A fitted model's guesses for known or invented materials (not first-principles results)

We ran ML-r²SCAN+U shifted to the HSE06 gap on NiO$_{6}$SiW [Cc] and found that its estimated energy difference ΔE (absorption onset minus band gap) is 0.151 eV.

When Pd6Cu5Si [Cmmm] is calculated with ML-r²SCAN, the lightness in the CIE L*a*b* color space is 81.9.

When Pd3BiTe4 [I-42m] is calculated with ML-r²SCAN+rVV10, the Debye temperature (Θ$_{D}$) is 149 K.

When Ba$_{8}$Ge$_{3}$S$_{8}$Se$_{8}$Si [P2$_{1}$/m] is calculated with ML-r²SCAN, the E$_{g}$ (r2SCAN, no SOC) is 2.21 eV.

When Bi$_{2}$K$_{3}$LaS$_{6}$ [C2/m] is calculated with ML-r²SCAN + SOC, the spin-orbit-induced spin splitting in the valence band is 0.00 meV.

We ran ML-r²SCAN on LaO$_{6}$ScTe [P$\bar{3}$1c] (T = 300 K) and found that its 100 × κ$_{C}$/(κ$_{P}$ + κ$_{C}$) is 5.6.

When AsPSn$_{2}$Sr$_{2}$ [P4mm] is calculated with ML-r²SCAN+rVV10, the real part of the dielectric function at 633 nm is 2.8.

When Pd2ZrMg [Pmmn] is calculated with ML-r²SCAN, the Im ε$_{inter}$ at ħω = 0.75 eV is 44.0.

We ran ML-r²SCAN+rVV10 on O$_{8}$Sr$_{6}$Zr [Fm$\bar{3}$m] and found that its mass per unit volume is 4.77 g/cc.

When FeNO$_{9}$ReSr$_{3}$ [P4mm] is calculated with ML-r²SCAN, the maximum on-site magnetic moment is 3.62 μB.

When Y5Ba2S2 [Pmma] is calculated with ML-r²SCAN, the root-mean-square Fermi velocity is 2.05 ×10⁵ m/s.

We ran ML-r²SCAN+rVV10 on Ge$_{4}$S$_{5}$Se [C2/m] and found that its universal anisotropy factor A$_{U}$ is 4.2.